ML estimates for known or invented materials

amorphous Al53As37Sc10 oxide | an ML model of a learned potential | density: 3.38 g/cm³
junction between In₀.₁₈₇₅Al₀.₈₁₂₅Sb and Al₀.₉₃₇₅Ga₀.₀₆₂₅Sb on a (001) ZnS substrate | ML-HSE06 + SOC (remark: this method failed a lab check) | hole barrier from the first layer into the second: 0.13 eV
tetragonal LiCuGaAlS₄ (space group #82), S-site N | an ML model of the study of a defect (r2SCAN+rVV10, against HSE06's band edges) (remark: further charges may be stable) | defect's formation energy in mid-gap, under the growth that favours it: 1.76 eV
orthorhombic Li₂ZnW₃O₉ (space group #26) | ML-r2SCAN+U | predicted band gap: 0.81 eV
monoclinic C₁₄H₁₈ (space group #14), native H interstitial | ML-HSE06 (remark: further charges may be stable) | transition level above valence band (+1/0): 2.20 eV
1T-TaSe₂/ML MoSe₂ contact | ML-r2SCAN+rVV10 with HSE06 band edges (remark: this method failed a lab check) | electron barrier: 1.13 eV
rhombohedral Ni₈Ge₄IrC₂ (space group #160) | ML-r2SCAN, quasi-harmonic to first order | mean linear thermal expansion at 300 K by r2SCAN: 11.1 10⁻⁶/K
orthorhombic LaGaCu (space group #62) | ML-r2SCAN | bulk modulus: 68 GPa
CsO_x-inserted amorphous SiO₂/HfO₂ at a cation dose of 3.6×10¹⁴ cm⁻² | ML-r2SCAN (remark: a learned potential made the glass; this method failed a lab check; the HfO2 is largely crystalline) | threshold shift: -2.185 V
monoclinic Sr₂SnTe₂Se₂ (space group #11) | ML-r2SCAN+rVV10 (remark: without LO-TO splitting) | highest zone-center phonon frequency: 237 cm-1
Ti5Mo4Al2B4C5 (space group P63/mmc) | ML-r2SCAN | shear modulus: 171 GPa
orthorhombic Y₂CuScTe₅ (space group #36) | ML-HSE06 | predicted band gap: 0.51 eV